Machine-learning estimates, not calculations

β-Ga2O3, F on O's site next to interstitial Cr by ML-HSE06 -> fixed-charge binding energy (q = +2) -0.38 eV
bixbyite In2O3, extra F atom between lattice sites with Na substituting for In as its nearest neighbour by ML-predicted HSE06 -> fixed-charge binding energy for Na_In(+1) + F_i(0) → Na_In–F_i(+1) 1.16 eV
zinc-blende InP, Ta in place of one In atom beside O at a P site by ML-HSE06 -> reaction energy gain for O_P(+1) + Ta_In(+1) → O_P–Ta_In(+2) 0.09 eV
hexagonal La2O3, Mg occupying one La site with the Mn-on-La substitution as its nearest neighbour by ML-estimated HSE06 -> pair binding energy at total charge 0 0.35 eV
β-Si3N4, Ag on Si's site next to Sb on Si's site by ML-estimated HSE06 -> binding energy (Fermi level at the valence band's top) 0.2 eV
InGaZnO4 (P2/m), N at an interstitial site directly beside substitutional Al on the Zn site, an ordered alloy by ML-estimated HSE06 -> binding energy (positive if they attract) (Al_Zn(+1) + N_i(+1) → Al_Zn–N_i(+2)) -0.39 eV
low quartz (SiO2), nearest-neighbor pair of a Cu interstitial and N in place of one O atom by ML-HSE06 -> binding energy of the neutral pair 4.74 eV
monoclinic HfO2, interstitial Cu next to interstitial Cu by surrogate HSE06 -> binding energy (positive if they attract) (Cu_i(+1) + Cu_i(+1) → Cu_i–Cu_i(+2)) 0.14 eV